| crystal | symmetry | theory | remark | result |
|---|---|---|---|---|
| trigonal cesium hexafluorozirconate (Cs2ZrF6) | P-3m1, trigonal | ML-r2SCAN | - | bulk modulus K 24 GPa |
| amorphous Al2O3 with a crystalline W3Re overlayer, interfacial oxygen 7 nm⁻² | - | ML-r2SCAN | a learned potential made the glass | ideal work of separation with unrelaxed surfaces 1.6 J m⁻² |